Surrogate-model predictions

film of Mo₂GaC(0001) on lanthanum hexaboride (111) by ML-r2SCAN+rVV10 -> work of separation W_sep 4.22 J m-2
film of niobium phosphide (101) on Pt₃Te₄(0001) by ML-r2SCAN+rVV10 -> work of separation W_sep 1.15 J m-2
Pa-3 ZnSe2(110) on R-3m KYS2(10-14) by ML-r2SCAN+rVV10 -> work of separation W_sep 0.51 J m-2
film of ThIr₅(101̄0) on Co₂FeAl(111) by ML-r2SCAN+rVV10 -> work of separation W_sep 4.67 J m-2